Estimated by a model fitted to DFT

At the ML-estimated HSE level, the complex formed by interstitial Li and interstitial Na in silicon-I shows a binding energy (Liᵢ⁺ + Naᵢ⁺ -> (Liᵢ–Naᵢ)²⁺, positive = bound) of -0.33 eV.
At the ML-HSE level, the complex formed by Na on the Sn site and S on the O site in alpha-tin monoxide shows a binding energy (Na_Sn⁻ + S_O⁰ + h⁺ -> (Na_Sn–S_O)⁰, positive = bound) of 0.34 eV.
At the ML-HSE level, interstitial Al (Alᵢ) diffusion in germanium dioxide (P3₁21) (α-quartz, -1 charge state) shows a migration barrier of 1.99 eV.
At the surrogate HSE level, the complex formed by C on the S site and interstitial Co in 2H-molybdenum disulfide shows a binding energy (neutral defects, positive = bound) of 1.57 eV.